Estimates from a network trained on simulations for materials that may not exist (not calculations).

ML-r2SCAN gives CuSi on amorphous Al2O3 with 4.5 O/nm² between them (remark: a learned potential made the glass; this method failed a lab check) a gate electrode EWF of 4.46 eV. ML-HSE06 predicts that Fr$_2$TlRhF$_6$ (Fm$\bar{3}$m) has an estimated bandgap energy of 4.16 eV. ML-r2SCAN gives a dilute Cu solute in Ca (I41/amd) a heat of solution ΔH$_{sol}$ from the pure element of 0.58 eV. ML-r²SCAN, quasi-harmonic to first order predicts that Hf$_2$Ti$_2$B$_2$O$_{11}$ (I4/mcm) has an average linear CTE at 300 K (r2SCAN) of 4.8 ppm/K. ML-r²SCAN+rVV10 predicts that a-Si$_{0.65}$Mg$_{0.35}$O$_{0.46}$N$_{0.79}$ (remark: a learned potential made the glass) has a formation energy per atom (E$_{form}$) of -1.78 eV/atom. ML-r²SCAN+rVV10 with HSE06 band edges gives a Na(110)/corundum-type Al$_2$O$_3$(01$\bar{1}$2) stack a Φ$_{Bn}$ of 2.90 eV. ML-HSE06 with spin–orbit coupling predicts that In0.1875Al0.0625Ga0.75N/Cd0.0625Zn0.9375O on GaN(0001) (remark: this method failed a lab check) has a VBO (first layer relative to the second layer) of 0.02 eV. ML-r²SCAN with HSE06 band edges gives the O$_{i}$ defect in CaAs$_2$O$_6$ (Pnma) (remark: further charges may be stable) a charge-state transition level (-/0) referenced to the VBM of 3.24 eV. ML-r2SCAN predicts that Y$_6$Ge$_4$SiTe (Pmmn) has a formation enthalpy of -1.09 eV/atom. ML-r²SCAN+rVV10 with HSE06 band edges predicts that fcc Au(111)/trigonal BaMg$_2$Sb$_2$(0001) (remark: this method failed a lab check) has a Φ$_{Bn}$ of 0.60 eV. ML-r2SCAN gives Fe$_4$Sn$_7$PdW$_{22}$ (P3) an ω$_p$ of 2.31 eV. ML-r²SCAN+rVV10 predicts that a-Ta$_2$O$_5$–SiO$_2$–PbO (60 mol% Ta$_2$O$_5$, 30.4 mol% SiO$_2$, 9.6 mol% PbO) (remark: a learned potential made the glass) has an E of 79 GPa.